Surrogate-model predictions

zinc-blende SiGe, complex of Pd at a Si site and Sn in place of one Si atom, an ordered alloy / ML-HSE06 (remark: shallow levels aren't counted) / location of ε(-1/-2) above the valence band edge 1.08 eV
zinc-blende GaAs, Ga on As's site next to Ni on Ga's site / surrogate HSE06 (remark: shallow levels aren't counted) / transition level above valence band (-1/-2) 0.98 eV
zinc-blende GaP (F-43m), Ti_Ga substitutional defect next to one In atom in place of a host Ga atom / ML-estimated HSE06 (remark: shallow levels aren't counted) / 0/-1 charge-state transition energy above the VBM 1.93 eV
bixbyite In2O3 (Ia-3), vacancy on the In sublattice next to a single Be atom replacing In / ML-HSE06 (remark: shallow levels aren't counted) / thermodynamic 0/-1 level above the valence band 1.72 eV
HfZrO4 (Pc), nearest-neighbour pair of interstitial Cu and Mn substituting for Zr, an ordered alloy / surrogate HSE06 (remark: shallow levels aren't counted) / transition level above valence band (+1/0) 2.27 eV
cuprite Cu2O, nearest-neighbour configuration of one Si atom in place of a host O atom and one F atom in place of a host O atom / ML-estimated HSE06 (remark: shallow levels aren't counted) / ε(0/-1) referenced to the valence band edge 0.97 eV
β-Si3N4, Na_Si-Si_N pair / estimated HSE06 (remark: shallow levels aren't counted) / transition level above valence band (+1/0) 1.95 eV
quartz (SiO2) (P3221), complex of a C atom occupying a Si site and a Ga atom occupying an O site / surrogate HSE06 (remark: shallow levels aren't counted) / transition level above valence band (0/-1) 4.76 eV